Estimated by a model fitted to DFT

bixbyite indium(III) oxide (#206), V_In-S_O associate / surrogate HSE06 / E_bind (energy released on pairing) for S_O^{2+} + V_In^{0} ⇌ (S_O-V_In)^{2+} 4.68 eV
monoclinic gallium(III) oxide, K_i-Al_Ga associate / surrogate HSE06 / E_bind (energy released on pairing) for Fermi level at the host's own trapped hole's level 0.07 eV
hafnon (hafnium silicate), P_Si-Cu_Hf associate / ML-estimated HSE06 / E_bind (energy released on pairing) for neutral defects 6.61 eV
monoclinic HZO (HfZrO4) (#7), Si_Hf-Lu_Zr associate, atomically ordered alloy / ML-HSE06 (remark: shallow levels aren't counted) / ε(−/3−) − Ev 5.15 eV
hexagonal lanthana, Lu_La-C_La associate / ML-predicted HSE06 (remark: shallow levels aren't counted) / ε(3+/2+) − Ev 0.47 eV
BAs (F-43m), Ta migration by the interstitial mechanism, zinc-blende, charge +1 / ML-estimated HSE06 / migration barrier 2.66 eV
BN (F-43m), Nb on B's site next to Sn on B's site / ML-estimated HSE06 / E_bind (energy released on pairing) for Nb_B^{-} + Sn_B^{-} ⇌ (Nb_B-Sn_B)^{2-} 1.76 eV
ZrO2 (P21/c), Co migration by the interstitial mechanism, monoclinic, charge +3 / ML-predicted r2SCAN / migration barrier 3.26 eV
zinc blende gallium phosphide, Co_i-Mg_Ga associate / ML-predicted HSE06 / E_bind (energy released on pairing) for Fermi energy at mid-gap 0.63 eV
diamond-cubic germanium, Pt_Ge-Al_Ge associate / ML-predicted HSE06 / E_bind (energy released on pairing) for Al_Ge^{-} + Pt_Ge^{0} ⇌ (Al_Ge-Pt_Ge)^{-} 0.41 eV
rhombohedral LaAlO3 (R-3c), Si on Al's site next to Sn on La's site / surrogate HSE06 / E_bind (energy released on pairing) for neutral defects 1.93 eV
alpha-quartz silica (#154), P_O-Be_Si associate / ML-HSE06 (remark: shallow levels aren't counted) / ε(2−/3−) − Ev 6.35 eV
zinc blende SiGe, H_i-Ni_Si associate, atomically ordered alloy / surrogate HSE06 / E_bind (energy released on pairing) for neutral defects 1.39 eV
hexagonal silicon nitride (Si3N4) (#176), C hopping between interstitial positions, β-phase, neutral charge state / estimated r2SCAN / migration barrier 1.14 eV
4H-SiC (P63mc), N on C's site next to Sb on C's site / ML-predicted HSE06 / E_bind (energy released on pairing) for neutral defects 0.56 eV
cubic Y2O3 (Ia-3), Sn on Y's site next to interstitial N / ML-estimated HSE06 / E_bind (energy released on pairing) for Sn_Y^{-} + N_i^{-} ⇌ (Sn_Y-N_i)^{2-} 0.82 eV